Compound  Symmetry  System  Functional  Result
ZrSc11In2Sn8  P-4m2  (001) surface  an ML model of the study of adsorption in HSE06 (starting from r2SCAN's structures)  HSE06 ΔE$_{ads}$(S) -1.94 eV
Ag3Pt6InGa2Ge6  Cmcm  (021) surface  ML-r²SCAN  r²SCAN adsorption energy of H -0.22 eV
La3VLi8  P4/mmm  (110) surface  ML-RPBE  RPBE-calculated nitrogen adsorption energy ΔE_N* -1.96 eV
Mg$_2$Sc$_9$V$_3$Mo$_3$Pd$_8$ (112) surface  Pnma, #62  -  an ML model of the study of adsorption in HSE06+D4 (starting from r2SCAN+rVV10's structures)  HSE06-D4 E$_{ad}$ of O -3.05 eV
LaHRh$_2$ (001) surface  Pmm2, #25  -  ML-r²SCAN  r2SCAN-calculated adsorption energy E$_{ads}$ for CO -2.31 eV
Pt8Zn2Te  C2/m  (20-1) surface  ML-r²SCAN  r²SCAN adsorption energy of H -0.55 eV
In$_2$O$_3$ (indium(III) oxide)  R-3c, #167  (01-12) facet  an ML model of the study of adsorption in HSE06+D4 (starting from r2SCAN's structures)  HSE06-D4 E$_{ad}$ of H -0.60 eV
ZnIn6Sn2  C2/m  (20-1) surface  ML-RPBE  RPBE E$_{ad}$(COOH) 0.23 eV
FePd$_5$Pt$_4$ (221) surface  P4$_2$/mnm, #136  -  ML-RPBE  RPBE-calculated nitrogen adsorption energy ΔE_N* 0.38 eV
NaSc2Zr4Nb4N11  P-3m1  (0001) surface  ML-r²SCAN  r²SCAN adsorption energy of O 0.38 eV
sulvanite-type copper tantalum telluride (100) surface  -  -  ML-RPBE  RPBE-calculated hydrogen adsorption energy ΔE_H* 0.94 eV
Sc2ZnMn  P4/mmm  (111) surface  ML-RPBE  RPBE-calculated carbon adsorption energy ΔE_C* 1.38 eV
DyAl4C3N  P21/m  (001) surface  ML-RPBE  RPBE-calculated carbon adsorption energy ΔE_C* 3.45 eV
C14 HfOs$_2$ (0001) surface  -  -  ML-RPBE  RPBE E$_{ad}$(CO) -2.16 eV
La$_2$CoPt$_3$Ge$_4$ (001) surface  P-4m2, #115  -  an ML model of the study of adsorption in HSE06 (starting from r2SCAN's structures)  ΔE$_{ads}$(OH) at the HSE06 level -1.33 eV
Sr$_2$Y$_3$Sn$_4$ (102) surface  P2$_1$/c, #14  -  an ML model of the study of adsorption in HSE06+D4 (starting from r2SCAN+rVV10's structures)  HSE06-D4 adsorption energy of CO -1.82 eV
BaYBS4  P21/m  (30-1) surface  an ML model of the study of adsorption in HSE06 (starting from r2SCAN's structures)  ΔE$_{ads}$(OH) at the HSE06 level 0.77 eV
Y3Pt4Hf4  Immm  (121) surface  ML-RPBE  RPBE-calculated hydrogen adsorption energy ΔE_H* -0.76 eV
Mg$_4$SnB$_2$ (10-17) surface  R3m, #160  -  an ML model of the study of adsorption in HSE06 (starting from r2SCAN's structures)  HSE06 ΔE$_{ads}$(Cl) -2.10 eV
Mg8RhPd2  C2/m  (10-1) surface  ML-r²SCAN  r²SCAN adsorption energy of S -2.23 eV
Co$_5$O$_6$ (10-1) surface  C2/m, #12  -  ML-RPBE  RPBE-calculated hydrogen adsorption energy ΔE_H* -0.43 eV
BaSc$_2$Ge$_3$O$_{10}$ (103) surface  P2$_1$/m, #11  -  an ML model of the study of adsorption in HSE06 (starting from r2SCAN's structures)  HSE06 ΔE$_{ads}$(F) 0.78 eV
Zr$_6$ZnN (12-2) surface  P-1, #2  -  an ML model of the study of adsorption in HSE06 (starting from r2SCAN's structures)  HSE06 ΔE$_{ads}$(O) -3.50 eV
Ca$_4$Pt$_9$As$_{27}$ (001) surface  C2/m, #12  -  an ML model of the study of adsorption in HSE06 (starting from r2SCAN's structures)  ΔE$_{ads}$(CO) at the HSE06 level -0.58 eV